Crystal	Symmetry	Theory	Long-wavelength birefringence
NaGaAsH	#156	ML-r2SCAN shifted to the HSE06 gap	0.5